Surrogate-model predictions

monoclinic HfO2 [P21/c], Na on Hf's site next to a vacancy of Hf by estimated HSE06 (remark: shallow levels aren't counted) → (-/3-) transition level above the valence band 1.88 eV
quartz (SiO₂) [P3₂21, #154], Si-site vacancy paired with Sr substituting for Si (V_Si–Sr_Si) by estimated HSE06 (remark: shallow levels aren't counted) → (-/2-) double acceptor level above the valence band 3.57 eV
4H-SiC, Li interstitial paired with Mg substituting for Si (Liᵢ–Mg_Si) by surrogate HSE06 (remark: shallow levels aren't counted) → (0/-) acceptor level above the valence band 0.68 eV
C [Fd3̄m, #227], Sc substitutional paired with an Au substitutional (Sc_C–Au_C) by ML-HSE06 (remark: shallow levels aren't counted) → (-/2-) double acceptor level above the valence band 3.63 eV
wurtzite AlN [P63mc], vacancy of N next to a vacancy of N by ML-estimated HSE06 (remark: shallow levels aren't counted) → (5+/4+) transition level above the valence band 0.03 eV